The numbers that follow are not calculations or measurements: all are machine-learned estimates of what the specified method would give. Some random noise has been added.

In ML-predicted hybrid DFT (HSE06), the binding energy (positive if they attract) (between neutral defects) associated with the chlorine–iron complex (Cl_As–Fe_i) in zinc-blende gallium(III) arsenide is 0.5 eV.
In the ML-predicted DFT (r2SCAN) description of Ni2Si on Ge(111) with the Na interstitial at the interface (remark: an idealized interface), the segregation energy (negative when the best interface site is more stable than a site inside the semiconductor) is -1.5 eV.
Within the ML-predicted hybrid DFT (HSE06) approximation, the complex binding energy (isolated defects minus complex) for neutral pair from neutral constituents for a Ti–Ta defect pair (Ti_Mo–Ta_i) in molybdenite (MoS2) (P6_3/mmc, #194) takes the value about 1.2 eV.
With the ML-predicted r2SCAN+rVV10 functional, the relaxed separation work (lower of the values for leaving the impurity on the film or on the substrate) for Ag(111) bonded to PdCoO2(01-12) with 0.67 ML of S in between (remark: this method has passed no lab check, and failed one on pairs that react) works out to 1.14 J m-2.
Note on an interface between RuO2 and Si(110) containing one Mn atom in an interstitial position (remark: an idealized interface): best-site segregation energy (interface minus semiconductor interior) with ML-predicted DFT (r2SCAN) is about 0.05 eV.
For the N-P pair (Nᵢ–P_{S}) in zinc-blende ZnS, ML-predicted hybrid DFT (HSE06) gives the pair binding energy (isolated defects minus complex) for neutral defects as 2.2 eV.
The predicted binding energy Eb (> 0 is attractive) for neutral defects for a substitutional sulfur atom neighboring a substitutional sodium atom (SGe–NaGe) in diamond-cubic germanium (Fd-3m, cubic), using ML-predicted hybrid DFT (HSE06), is 2.6 eV.
Within the ML-predicted DFT (r2SCAN) approximation, the dopant segregation energy for the H interstitial at the interface between MoSi2 and Ge(001) (remark: an idealized interface) takes the value about -1.1 eV.
With exchange and correlation described by ML-predicted hybrid DFT (HSE06), the binding energy (neutral pair relative to its separate neutral parts, positive if bound) for P substituting for W immediately neighbouring one P atom in place of a host S atom in monolayer WS2 is 0.9 eV.
Note on chlorine incorporated on the tellurium sublattice next to a platinum interstitial defect in zinc telluride (ZnTe): E$_b$ (positive means attraction) for neutral defects with ML-predicted hybrid DFT (HSE06) is 0.9 eV.
The table lists the ML-predicted hybrid DFT (HSE06) full dissociation energy (cost of separating the cluster into a vacancy and individual dopants, all neutral) for a vacant site bordered by one Te and one Be in substitutional positions in Ge as about 3.03 eV.
Entry for a defect pair of In replacing Ge and Sn replacing Ge in zinc-blende Si0.5Ge0.5 (ordered mixed crystal): ML-predicted hybrid DFT (HSE06) binding energy (positive if they attract) (between neutral defects) = 0.3 eV.
